Approximate values from a learned model for possibly hypothetical materials.

| Formula | Space group | System | Theory | Remark | Result |
|---|---|---|---|---|---|
| orthorhombic CdHgSe2 | Pna21 | temperature: 300 | ML-r²SCAN | - | mean lattice thermal conductivity with one isotope of each element at 300 K by the Boltzmann equation in r2SCAN 0.55 W/(m K) |
| orthorhombic Pd4Sc3Si4 | Immm | - | ML-r²SCAN | without LO-TO splitting | top optical phonon 411 cm⁻¹ |
| AlCdAsSe | Pnnm | - | ML-r²SCAN | without LO-TO splitting | top optical phonon 390 cm⁻¹ |
| InxGa1−xAs (x = 0.9375)/InAs1−xPx (x = 0.625) heterostructure, strained to InP (001) | - | - | ML-HSE06 + spin-orbit coupling | this method failed a lab check | hole barrier from the first layer into the second 0.33 eV |
| gold (111) on top of barium sulfate (001) | - | - | ML-r2SCAN+rVV10 | this method failed a lab check | work of separation 0.42 J/m² |
| monoclinic As4Li3NaO12 | C2 | - | ML-r²SCAN | - | hole mass 8.4 m_e |
| tetragonal Ru5Si2TaY2 (310) | P4/mbm | - | ML-r²SCAN | - | work function 3.94 eV |
| GaAs0.3125P0.6875/In0.1875Al0.8125P on AlP(001) | - | - | ML-HSE06 + spin-orbit coupling | this method failed a lab check | electron barrier from the first layer into the second -0.51 eV |
| iridium (111) on top of beryllium oxide (11−20) | - | - | ML-r2SCAN+rVV10 | this method failed a lab check | work of separation 0.78 J/m² |
| germanium selenide monolayer supported on titanium ditelluride | - | - | ML-r2SCAN+rVV10 with HSE06 band edges | this method failed a lab check | electron barrier 1.62 eV |
| orthorhombic BeO3Si (011) | Ibam | - | ML-r²SCAN | - | surface energy 1.16 J/m² |
| orthorhombic H8Mg2Na2Ru | Pbam | - | ML-r²SCAN | - | hole mass 6.2 m_e |
| glassy SnO2-ZnO-In2O3-HfO2 (molar ratio 44.8:33.3:14.9:6.9) | - | - | ML-r2SCAN+rVV10 | a learned potential made the glass | density 6.70 g/cm³ |
| BL Lu2BiS2 | - | - | ML-r2SCAN+rVV10 | this method failed a lab check | work of separation 0.359 J/m² |
| tetragonal O4RuTa | I41md | pair of Ta_Ru and Ru_Ta antisite defects, charge: 0 | ML-r²SCAN | - | energy to exchange two nearby atoms -0.15 eV |
| hexagonal AgS4Ta2 | P63/mmc | - | ML-r2SCAN+rVV10 | - | estimated band gap 0.00 eV |
| trigonal CMn4NZn2 | P-3m1 | - | ML-r²SCAN | - | shear modulus 85 GPa |
| glassy S76Sn15P9 | - | - | ML-r2SCAN+rVV10 | a learned potential made the glass | formation energy -0.17 eV/atom |
| rhombohedral Ag15I2Na2 (21-31) | R-3m | - | ML-PBEsol | - | surface energy 0.68 J/m² |
| monoclinic GeNi3O10P2 | P21/m | - | ML-HSE06 | - | estimated band gap 4.94 eV |
| amorphous Si92Hf8 oxide | - | - | ML-r2SCAN with HSE06's shift | a learned potential made the glass; this method failed a lab check | estimated Tauc gap 6.83 eV |
| pentatantalum trisilicide on diamond (001) | - | - | ML-r2SCAN with HSE06 band edges | this method failed a lab check | electron barrier 4.17 eV |
| trigonal Co6H20Mn3Sr9 (10-10) | P3m1 | - | ML-r²SCAN | - | work function 2.33 eV |
| Zr3Ir on silicon (111) | - | - | ML-r2SCAN with HSE06 band edges | this method failed a lab check | electron barrier 0.28 eV |